ML-r²SCAN predicts that Sr₂AuSn (space group #11) has a resistivity at 300 K of 88 μΩ cm.